| Formula | Space group | Case | Theory | Remark | Result |
|---|---|---|---|---|---|
| junction between Ga₀.₄₃₇₅In₀.₅₆₂₅As and In₀.₉₃₇₅Ga₀.₀₆₂₅As₀.₇₅P₀.₂₅ grown on In₀.₆₂₅Ga₀.₃₇₅P(001) | - | - | ML-HSE06 + SOC | this method failed a lab check | conduction band step from In₀.₅₆₂₅Ga₀.₄₃₇₅As to In₀.₉₃₇₅Ga₀.₀₆₂₅As₀.₇₅P₀.₂₅ -0.06 eV |
| junction between Ge₀.₀₃₁₂₅Si₀.₉₆₈₇₅ and Sn₀.₇₁₈₇₅Si₀.₂₈₁₂₅ grown on Ge(001) | - | - | ML-HSE06 + SOC | this method failed a lab check | conduction band step from Si₀.₉₆₈₇₅Ge₀.₀₃₁₂₅ to Si₀.₂₈₁₂₅Sn₀.₇₁₈₇₅ 0.66 eV |
| MgCO3 | R-3c | Ag on Mg's site | ML-r²SCAN with HSE06 band edges | further charges may be stable | (+1/0) donor level above the valence band 1.23 eV |
| orthorhombic CaYAgTe₃ | Pnma, no. 62 | - | ML-r²SCAN and r²SCAN+rVV10 | - | ε_s 16.1 |
| junction between In₀.₀₆₂₅Al₀.₉₃₇₅As₀.₅P₀.₅ and Ga₀.₈₇₅Al₀.₁₂₅P grown on AlP(001) | - | - | ML-HSE06 + SOC | this method failed a lab check | valence band step from Al₀.₁₂₅Ga₀.₈₇₅P to In₀.₀₆₂₅Al₀.₉₃₇₅As₀.₅P₀.₅ -0.08 eV |
| Dy4S3Br6 | C2/c | - | ML-r²SCAN and r²SCAN+rVV10 | - | ε_s 11.0 |
| CaWF5 | P21/c | - | ML-r²SCAN+U | - | hole effective mass m_h* 15.1 m_e |
| Zr2Mn3Al4 | C2/m | - | ML-r2SCAN | - | Drude plasma frequency 1.93 eV |
| monoclinic In₂Ga₄Sc₂SbAs₇ | Pm, no. 6 | - | ML-r²SCAN+rVV10 | - | formation energy from the elements -0.57 eV/atom |
| trigonal V₆Cu₂Ge₂Ru₅Rh₅ | P3m1, no. 156 | - | ML-r2SCAN | - | Drude plasma frequency 2.19 eV |
| triclinic La₂YSn₃Au₃S₉(1̄13) surface | P1̄, no. 2 | - | an ML model of the study of adsorption in HSE06+D4 (starting from r²SCAN's structures) | - | HSE06+D4 adsorption energy of fluorine -0.39 eV |
| C5H3AgBrNO3S | C2/c | - | ML-r²SCAN+rVV10 | - | hole effective mass m_h* 4.8 m_e |
| rhombohedral Y₃IrO₆ | R3̄, no. 148 | Zr_Y | ML-DD-RSH-CAM | further charges may be stable | (+1/0) donor level above the valence band 3.04 eV |
| fresnoite-type Ba₂VSi₂O₈ | - | - | ML-r²SCAN+U and HSE06 | - | ε_s 10.6 |
| junction between BaTiO₃ and BaTi₀.₅Zr₀.₅O₃ grown on Ba₀.₅Pb₀.₅Zr₀.₅Sn₀.₅O₃(001) | - | - | an ML model of a dielectric-dependent hybrid + SOC | this method failed a lab check | conduction band step from BaTiO₃ to BaZr₀.₅Ti₀.₅O₃ 0.62 eV |
| TlVMoO7 | P-1 | (010) surface | ML-r²SCAN+U | - | ionisation energy 8.00 eV |
| YInSnCl6 | P312 | - | ML-r²SCAN+rVV10 | - | electron band mass 1.67 m_e |
| rhombohedral Ba₂Ga₄Ge₂MoS₁₅ | R3m, no. 160 | - | ML-r2SCAN | - | optical permittivity ε_opt 5.79 |
| tetragonal NiRu₃(112) surface | I4/mmm, no. 139 | - | an ML model of the study of adsorption in HSE06 (starting from r²SCAN's structures) | - | CO adsorption energy (HSE06) -2.10 eV |
| tetragonal Ta₃In(113) surface | P4/mmm, no. 123 | - | ML-r²SCAN+rVV10 | - | work function 4.27 eV |
| P63mc BeO(10-10) on R-3 CaPdF6(01-12) | - | - | ML-r²SCAN+rVV10 | this method failed a lab check | separation work 0.78 J/m^2 |
| crystalline Ti₃Nb gate electrode on amorphous SiO₂ | - | - | ML-r2SCAN | a learned potential made the glass | work of separation with slabs frozen at the interface geometry 3.49 J/m^2 |
| Al2GeO5 | Cmcm | Al on Ge's site, in the growth that favours it most | ML-r²SCAN with HSE06 band edges | further charges may be stable | energy of defect formation with the Fermi level at the gap centre -0.13 eV |
| junction between β-Al₀.₇₅In₀.₅Ga₀.₇₅O₃ and β-Ga₂O₃ grown on β-Al₀.₅In₀.₅GaO₃(2̄01) | - | - | an ML model of a dielectric-dependent hybrid + SOC | this method failed a lab check | conduction band step from β-Al₀.₇₅In₀.₅Ga₀.₇₅O₃ to β-Ga₂O₃ -0.38 eV |